Rough figures, taken from calculations and perturbed at random

HfO2 (Pca21), Sr_Hf with a neighbouring V_Hf in the -6 charge state, polar orthorhombic
functional: approximate r2SCAN
migration barrier (along [0 0 1]): 2.8 eV

BAs (F-43m), C interstitial in charge state -2, zinc-blende
functional: approximate HSE06
hopping barrier for long-range diffusion (at least along [0 0 1]): 1.15 eV

hafnon, HfSiO4, interstitial W [+6]
functional: approximate r2SCAN
migration barrier (along [0 0 1]): 1.59 eV

hcp Ti, substitutional Pd on the Ti sublattice diffusing with a Ti vacancy
functional: approximate r2SCAN
migration barrier (within the (0 0 1) plane): 0.47 eV

Au (Fm-3m), vacancy-mediated vanadium diffusion on the Au sublattice, fcc
functional: approximate r2SCAN
migration barrier (in all three dimensions): 1.14 eV

SnO2, interstitial Sb, q = +3, rutile
functional: approximate HSE06
migration barrier (along [1 -1 0]): 1.18 eV

fluorite-type CoSi2, interstitial F atoms
functional: approximate r2SCAN
remark: The final single points moved r2SCAN's barrier by -0.30 eV, so it depends on the k-points, or on which electronic state a run finds
hopping barrier for long-range diffusion (in all three dimensions): 1.56 eV

GaP (F-43m), S_P-V_P pair with charge +2, zinc-blende
functional: approximate r2SCAN
remark: The guest and the vacancy have formal charges of one sign, so they may repel, and be kept together only by the definition
long-range migration barrier (in all three dimensions): 2.79 eV

Ag (Fm-3m), Ta_Ag with a neighbouring V_Ag, fcc
functional: approximate r2SCAN
remark: The lowest form has the vacancy as far from the guest as the definition allows, so they may repel, and be kept together only by the definition
long-range migration barrier (in all three dimensions): 1.47 eV

θ-Al2O3, Zn_Al–V_Al complex in the -4 charge state
functional: approximate r2SCAN
remark: The guest and the vacancy have formal charges of one sign, so they may repel, and be kept together only by the definition
rate-limiting migration barrier (along [0 1 0]): 1.57 eV

GaN (P63mc), Ni migration by the interstitial mechanism, wurtzite, charge 0
functional: approximate r2SCAN
migration barrier (within the (0 0 1) plane): 0.87 eV

TiO2, S(O) diffusing via V(O) in charge state +2, rutile
functional: approximate r2SCAN
migration barrier (within the (0 0 1) plane): 1.74 eV

Y3Al5O12 (Ia-3d), Ga migration by the interstitial mechanism, garnet, charge +3
functional: approximate r2SCAN
migration barrier (in all three dimensions): 0.98 eV

wurtzite AlN, Be substituting Al and migrating via a Al vacancy, q = -4
functional: approximate r2SCAN
remark: The guest and the vacancy have formal charges of one sign, so they may repel, and be kept together only by the definition
energy barrier for diffusion (excluding formation) (within the (0 0 1) plane): 2.53 eV

CdTe, interstitially diffusing Ca [+2], zinc-blende
functional: approximate HSE06
migration barrier (in all three dimensions): 0.77 eV

InP (F-43m), interstitial B diffusion, zinc-blende, charge +3
functional: approximate r2SCAN
remark: The lowest form's or the saddle's largest moves, in the smaller cell and then in HSE06, add up to over 0.8 Å, so HSE06's value is less sure
diffusion barrier (in all three dimensions): 1.24 eV

SiC, -1 state of mobile interstitial Br, 4H
functional: approximate r2SCAN
migration barrier (within the (0 0 1) plane): 1.08 eV

BN (P63/mmc), Co(i) in the +1 charge state, hexagonal, unpaired electrons: 2
functional: approximate r2SCAN
kinetic barrier to long-range diffusion (within the (0 0 1) plane): 0.63 eV

ZnS (F-43m), diffusing Si interstitials, q = +4, zinc-blende
functional: approximate r2SCAN
remark: In r2SCAN a form with the displaced host atom further from the guest, or the host further rearranged, lies up to 0.5 eV below the lowest compact form
energy barrier for diffusion (excluding formation) (in all three dimensions): 2.03 eV

LiTaO3, Br interstitial with charge -1, rhombohedral
functional: approximate r2SCAN
remark: In r2SCAN another form that isn't compact lies up to 0.5 eV below the one that the barrier counts from; The lowest form's or the saddle's largest moves, in the smaller cell and then in HSE06, add up to over 0.8 Å, so HSE06's value is less sure
migration enthalpy (in all three dimensions): 1.05 eV

MgO (Fm-3m), Zr migration by the interstitial mechanism, rock-salt, charge +2, unpaired electrons: 2
functional: approximate r2SCAN
remark: In r2SCAN a form with the displaced host atom further from the guest, or the host further rearranged, lies up to 0.6 eV below the lowest compact form; If the spin changes on the way, to 0 unpaired electrons, the barrier in r2SCAN could be as low as 0.55 eV; If the spin changes on the way, to 0 unpaired electrons, the barrier in HSE06 could be as low as 0.45 eV
energy barrier for diffusion (excluding formation) (in all three dimensions): 1.17 eV

crystalline InGaZnO4, with Ga and Zn ordered in rows, interstitially diffusing Co, q = +2, unpaired electrons: 3
functional: approximate r2SCAN
energy barrier for diffusion (excluding formation) (along [0 1 0]): 0.14 eV